{"compound": "Sn₇Au₂Ca₆", "space_group": "C2/m", "method": "ML-DFT-r2SCAN", "spectral position of the reflectivity minimum [nm]": 588}
{"compound": "Mn₂TaSn", "space_group": "P4/mmm", "method": "ML-DFT-r2SCAN", "spectral position of the reflectivity minimum [nm]": 463}
{"compound": "YLa₃₁", "space_group": "Pm-3m", "method": "ML-DFT-r2SCAN", "spectral position of the reflectivity minimum [nm]": 618}
{"compound": "Re₂RbO₂F₆", "space_group": "C2/m", "method": "ML-DFT-r2SCAN", "spectral position of the reflectivity minimum [nm]": 474}
{"compound": "Sn₂Rh₃Ti₂", "space_group": "R-3m", "method": "ML-DFT-r2SCAN", "spectral position of the reflectivity minimum [nm]": 534}
{"compound": "AlNbHf₂", "space_group": "P4/mmm", "method": "ML-DFT-r2SCAN", "spectral position of the reflectivity minimum [nm]": 574}
{"compound": "Ni₃EuSm₄C", "space_group": "Pmmm", "method": "ML-DFT-r2SCAN", "spectral position of the reflectivity minimum [nm]": 528}
{"compound": "Ru₂Ta₂Hf", "space_group": "Cmcm", "method": "ML-DFT-r2SCAN", "spectral position of the reflectivity minimum [nm]": 610}
{"compound": "ZnPt₂AlCa", "space_group": "I-4m2", "method": "ML-DFT-r2SCAN", "spectral position of the reflectivity minimum [nm]": 478}
{"compound": "BAgAuAl", "space_group": "F-43m", "method": "ML-DFT-r2SCAN", "spectral position of the reflectivity minimum [nm]": 505}
{"compound": "MgIn₂N₂", "space_group": "P4/mbm", "method": "ML-DFT-r2SCAN", "spectral position of the reflectivity minimum [nm]": 545}
{"compound": "AlAuSc₄", "space_group": "F-43m", "method": "ML-DFT-r2SCAN", "spectral position of the reflectivity minimum [nm]": 563}
{"compound": "In₅OP₄", "space_group": "Immm", "method": "ML-DFT-r2SCAN", "spectral position of the reflectivity minimum [nm]": 692}
{"compound": "Nd₅TeSe₅", "space_group": "C2/m", "method": "ML-DFT-r2SCAN", "spectral position of the reflectivity minimum [nm]": 656}
{"compound": "GaIr₂LaY", "space_group": "Imm2", "method": "ML-DFT-r2SCAN", "spectral position of the reflectivity minimum [nm]": 518}
{"compound": "Al₃LaSi₄", "space_group": "P-4m2", "method": "ML-DFT-r2SCAN", "spectral position of the reflectivity minimum [nm]": 486}
{"compound": "TbZnSi₂Pt₆", "space_group": "P3m1", "method": "ML-DFT-r2SCAN", "spectral position of the reflectivity minimum [nm]": 565}
{"compound": "Cu₂₃Yb₆", "space_group": "Fm-3m", "method": "ML-DFT-r2SCAN", "spectral position of the reflectivity minimum [nm]": 518}
{"compound": "CuPdTaSc", "space_group": "F-43m", "method": "ML-DFT-r2SCAN", "spectral position of the reflectivity minimum [nm]": 418}
{"compound": "PdY₅S₄", "space_group": "C2/m", "method": "ML-DFT-r2SCAN", "spectral position of the reflectivity minimum [nm]": 413}
{"compound": "Sc₆Co₃Si₂Pd", "space_group": "P2₁/c", "method": "ML-DFT-r2SCAN", "spectral position of the reflectivity minimum [nm]": 496}
{"compound": "HfEr₅", "space_group": "Pnma", "method": "ML-DFT-r2SCAN", "spectral position of the reflectivity minimum [nm]": 626}
{"compound": "PdIn₂Mg₄Sr₂", "space_group": "I4mm", "method": "ML-DFT-r2SCAN", "spectral position of the reflectivity minimum [nm]": 482}
{"compound": "Au₂Pt₂Pd₇Mg₈Ca", "space_group": "P4/mmm", "method": "ML-DFT-r2SCAN", "spectral position of the reflectivity minimum [nm]": 471}